Estimates, from a fitted model

# ML-estimated fundamental band gap [eV]; ML-estimated bulk modulus K [GPa]; ML-estimated formation enthalpy [eV per atom]; ML-estimated electronic permittivity; ML-estimated Debye temperature [K]
Y0.995Ce0.005AsO4 is 5.9 140 -2.72 3.26 489
In8S5.4Te9.6 is 1.2 29 -0.42 10.3 178
As1 Cu4 K2 S8 V1 is 1.4 39 -0.67 6.2 263
K1 Se3 V1 is 0.9 20 -0.91 6.6 159
Al1 Na1 Se8 Si3 is 3.0 25 -0.78 5.3 206
K2In2SnS6 is 2.6 21 -0.97 4.55 199
HoCr0.71Fe0.29O3 is 2.1 190 -3.10 4.78 495
B₀.₅Ga₀.₅N is 4.8 250 -0.90 4.70 864
Ag1 Na1 Te1 is 1.2 32 -0.60 7.5 172
SrGeAs2 is 1.0 47 -0.64 10.1 227
K3Nd2CsTe5 is 1.9 19 -1.46 5.3 149
RuSiS is 1.2 160 -0.60 16.3 546
Cs3NaSi3Se8 is 2.8 14 -1.08 4.04 139
Lu4 O4 Se4 Ti1 is 0.29 80 -2.81 7.3 263
Ag16 Cl2 F8 Na2 O2 is 2.1 59 -0.92 4.22 167
NiS₀.₈₈Mo₀.₁₂O₄ is 3.2 76 -1.52 3.16 502
Al1 Bi1 F2 O3 Sr1 is 3.8 90 -2.97 3.46 360
AgBr₀.₉₇O₀.₀₃ is 2.6 39 -0.51 4.60 145
Ba2ZnGe2Se6O is 2.4 40 -1.34 5.1 205
Na3SrMnN3 is 0.9 55 -0.50 5.1 382
Mg1 Sb2 Se6 Tl4 is 1.2 25 -0.49 10.7 136
Cl8 Hg3 S2 Sb2 is 3.4 19 -0.77 4.64 139
Rb2 Si3 Te8 Zn1 is 1.7 17 -0.53 6.4 146
Cs1 Fe1 I3 is 2.4 13 -0.99 3.99 108